Estimates from a network trained on simulations for known or invented materials

When the VZn4Si3 (111) surface (No. 202) is calculated with ML-r²SCAN, the E_surf is 0.8 J/m2. We ran ML-r²SCAN+rVV10 on the (10-1) surface of MnGa2S4 (C2/c) and found that its E_surf is 0.6 J/m2.